NiIn2GeO6 in Pbcn; ML-r²SCAN+U+rVV10; lead of parallel spins over the best other order: -4 meV per magnetic atom
Bi10Fe8O27 in Cm; ML-r²SCAN+U+rVV10; lead of parallel spins over the best other order: -206 meV per magnetic atom
Sc5Ir in C2/m; ML-r²SCAN; lead of parallel spins over the best other order: -3 meV per magnetic atom
MoNb9O7 in P4/mmm; ML-r²SCANh; lead of parallel spins over the best other order: -2 meV per magnetic atom
VRuO4 in I4_1md; ML-r²SCAN+U; lead of parallel spins over the best other order: -17 meV per magnetic atom
Cr3Fe2Ni3O10 in R-3; ML-r²SCAN; lead of parallel spins over the best other order: -170 meV per magnetic atom
MnAu4 in I4/m; ML-r²SCAN; lead of parallel spins over the best other order: 17 meV per magnetic atom
Ti7V9N18 in R-3m; ML-r²SCAN; lead of parallel spins over the best other order: -32 meV per magnetic atom